Surrogate-model predictions

With ML-estimated r2SCAN+rVV10, we obtain for Cu$_{3}$TaS$_{4}$ (100) (P$\bar{4}$3m) grown on SrTiN$_{2}$ (001) (P4/nmm) a work of separation per unit area of 1.3 J/m2.
Calculations on MAX-phase V2GaC(0001) on top of rhombohedral RbLaS2(0001) with ML-estimated r2SCAN+rVV10 (remark: this method failed a lab check: work of separation) yield a work of separation per unit area of 0.4 J/m2.
Calculations on NiSi$_{2}$ (111) (Fm$\bar{3}$m) grown on AlTaO$_{4}$ (010) (Pbcn) with ML-estimated r2SCAN+rVV10 (remark: this method failed a lab check: work of separation) yield a work of separation per unit area of 1.1 J/m2.
Calculations on P63/mmc Mg(0001) on I-42d AgAlSe2(101) with ML-estimated r2SCAN+rVV10 (remark: this method failed a lab check: work of separation) yield a work of separation per unit area of 1 J/m2.